Surrogate-model predictions

1. 3C-SiC (F-43m), Mg_{Si}–Bi_{C} pair: surrogate HSE binding energy (positive if they attract) (Bi_C(+2) + Mg_Si(0) → Bi_C–Mg_Si(+2)) 2.33 eV
2. o-HfO2 (Pca2_1), Re_{Hf}–Mg_{Hf} pair: ML-estimated HSE (remark: shallow levels aren't counted) transition level above valence band (0/-1) 3.07 eV
3. tetragonal ZrO2 (P4_2/nmc), migration of the B interstitial, charge state -1: ML-estimated r²SCAN migration barrier 1.58 eV
4. alpha-quartz SiO2, V_{Si}–Ba_{Si} pair: ML-HSE binding energy (positive if they attract) (Ba_Si(-2) + v_Si(-2) → Ba_Si–v_Si(-4)) 0.74 eV